Surrogate-model predictions

[ML-estimated r2SCAN] SiC (space group P63mc), vacancy-mediated K diffusion, 4H, on C's site, paired with a vacancy of C, charge +1: long-range migration barrier = 4.6 eV
[ML-estimated HSE06] monoclinic HfO2 (space group P21/c), complex of Zr substituting for Hf and a Co atom at an interstitial site (remark: shallow levels aren't counted): transition level above valence band (+3/+2) = 1.35 eV